Surrogate-model predictions

θ-Al₂O₃, Mg_{Al}-Cᵢ associate by ML-estimated HSE → complex binding energy (positive if bound) for Mg_{Al}⁻ + Cᵢ⁻ ⇌ (Mg_{Al}–Cᵢ)²⁻ -0.28 eV
o-HfO₂ (space group Pca2₁), Hf_{O}-W_{Hf} associate by surrogate HSE → complex binding energy (positive if bound) for Hf_{O}²⁻ + W_{Hf}³⁻ ⇌ (Hf_{O}–W_{Hf})⁵⁻ 2.2 eV
zircon-type HfO₄Si (space group I4₁/amd), Moᵢ diffusion, q = +4 by surrogate r²SCAN → migration barrier 1.24 eV
4H-CSi (space group P6₃mc), Cr_{C}-Pd_{Si} associate by estimated HSE → complex binding energy (positive if bound) for neutral pair from neutral constituents 2.53 eV
anatase TiO2 (space group I41/amd), S on O's site next to interstitial vanadium (V, which isn't a vacancy) by estimated HSE (remark: shallow levels aren't counted) → E(+/0) - E_VBM 3.41 eV
rhombohedral AlLaO₃, complex of Hf replacing Al and a vanadium interstitial defect by ML-estimated HSE → complex binding energy (positive if bound) for neutral pair from neutral constituents 0.99 eV
rutile GeO₂, Nb_{Ge}-V_{O} associate by ML-HSE → complex binding energy (positive if bound) for p-type limit, E_F = E_v -0.7 eV
cubic C (space group Fd3̄m), N_{C}-Crᵢ associate by ML-predicted HSE (remark: shallow levels aren't counted) → E(+/0) - E_VBM 3.59 eV